Q: What does ML-r2SCAN+rVV10 with HSE06 band edges give for Fm-3m K2PtCl6(110) on Fd-3m Si(111)?
A: The valence band step from the substrate to the film is -1.6 eV.

Q: What does ML-r2SCAN with HSE06 band edges give for N<sub>O</sub> in BaGe(PO<sub>4</sub>)<sub>2</sub> in C2/m (remark: further charges may be stable)?
A: The acceptor ionization energy (0/-1) is 2.7 eV.

Task: estimate the ML model of a learned potential result for non-crystalline Si-La-Y-O-N (cation ratio Si:La:Y = 73:17:10, N/(N+O) = 0.36).
Answer: ρ 3.7 g/cm^3

Q: What does ML-r2SCAN+rVV10 give for the platinum(100)–phosphorene monolayer interface?
A: The unrelaxed interfacial cleavage energy is 3.6 J m⁻².

Task: estimate the ML-r2SCAN+rVV10 result for thallium(0001)/tungsten trioxide (−101) (monoclinic tungsten trioxide structure) (remark: this method failed a lab check).
Answer: work of separation W<sub>sep</sub> 0.6 J m⁻²

Task: estimate the ML-r2SCAN result for PuNi<sub>12</sub>Ir<sub>3</sub>Pd<sub>12</sub> in I-4m2.
Answer: predicted VBM–CBM gap 0.0 eV

Q: What does ML-r2SCAN give for SmV<sub>2</sub>O<sub>6</sub>(IO<sub>3</sub>) in P4/mcc?
A: The bulk modulus B<sub>0</sub> is 62 GPa.

Q: What does ML-HSE06, on the structure from r2SCAN+U give for Ni<sub>7</sub>Fe<sub>22</sub>O<sub>40</sub> in C2?
A: The ε<sub>∞</sub> is 5.3.

Task: estimate the ML-r2SCAN+D3 result for non-crystalline Ge–As–Te–Se (22 at.% Ge, 25 at.% As, 14 at.% Te and 39 at.% Se) (remark: a learned potential made the glass).
Answer: predicted E<sub>g</sub> excluding tail states 1.4 eV

Q: What does ML-r2SCAN give for non-crystalline Na-La-Y-O-N (cation ratio Na:La:Y = 40:32:28, N/(N+O) = 0.47) (remark: a learned potential made the glass)?
A: The ε<sub>s</sub> is 20.

Task: estimate the ML-HSE06 result for H<sub>i</sub> in La<sub>7</sub>FeCoS<sub>16</sub> in P2<sub>1</sub> (remark: further charges may be stable).
Answer: donor level (+1/0) above E<sub>v</sub> 0.9 eV

Q: What does ML-RPBE give for a (11-1) slab of Si<sub>7</sub>SnSb<sub>24</sub>Se<sub>48</sub> in Pm?
A: The DFT (RPBE) adsorption energy for C* is 4.1 eV.

Task: estimate the ML-r2SCAN with HSE06's shift result for non-crystalline Zr<sub>0.57</sub>La<sub>0.28</sub>Ge<sub>0.1</sub>Ta<sub>0.05</sub>O<sub>x</sub> (remark: a learned potential made the glass; this method failed a lab check).
Answer: predicted optical gap E<sub>opt</sub> from Tauc extrapolation 5.2 eV

Q: What does ML-r2SCAN with HSE06 band edges give for the silicon(100)–triiron silicide interface, with Sb segregated at the interface (remark: this method failed a lab check)?
A: The electron Schottky barrier is 0.4 eV.

Q: What does ML-r2SCAN give for KAl<sub>7</sub>Ge<sub>2</sub>F<sub>30</sub> in R-3?
A: The elastic shear modulus is 41 GPa.

Task: estimate the ML-HSE06 + spin-orbit coupling result for the junction between In<sub>0.1875</sub>Al<sub>0.5</sub>Ga<sub>0.3125</sub>N and Mg<sub>0.1875</sub>Cd<sub>0.25</sub>Zn<sub>0.5625</sub>O on ZnO(0001) (remark: this method failed a lab check).
Answer: valence band step from the second layer to the first layer -0.1 eV

Q: What does ML-r2SCAN give for AgPdP in P2<sub>1</sub>3?
A: The resistivity ρ at 300 K is 45 μΩ·cm.

Q: What does ML-r2SCAN on a learned potential's paths give for O diffusion via vacancies in Sr<sub>3</sub>FeWO<sub>7</sub> in I4mm (ion charge: -2, path: the easiest)?
A: The E<sub>m</sub> is 0.7 eV.

Q: What does ML-r2SCAN+rVV10 give for C<sub>10</sub>H<sub>8</sub>F<sub>6</sub>N<sub>8</sub>O in Cc?
A: The m<sub>e</sub>* is 7 m_e.

Q: What does ML-r2SCAN+rVV10 with HSE06 band edges give for tetragonal V<sub>3</sub>B<sub>2</sub>(100)/δ-ZnCl<sub>2</sub>(100) (remark: this method failed a lab check)?
A: The electron Schottky barrier is 1.3 eV.

Q: What does ML-r2SCAN give for the silicon(100)–ScCo interface, with Al segregated at the interface?
A: The specific interfacial energy is -0.1 J m⁻².

Task: estimate the ML-r2SCAN result for non-crystalline Co–Ta–Al–N (28 at.% Co, 28 at.% Ta, 9 at.% Al and 35 at.% N) (remark: a learned potential made the glass; the modulus is about 15% above a fully relaxed glass's).
Answer: Young modulus 179 GPa

Task: estimate the ML-HSE06 result for Y<sub>6</sub>Ti<sub>2</sub>Te<sub>4</sub>S<sub>3</sub> in P2<sub>1</sub>/m.
Answer: predicted VBM–CBM gap 0.0 eV

Task: estimate the ML-r2SCAN+rVV10 result for non-crystalline In<sub>0.6</sub>Nb<sub>0.4</sub>O<sub>x</sub> (remark: a learned potential made the glass).
Answer: Young modulus 94 GPa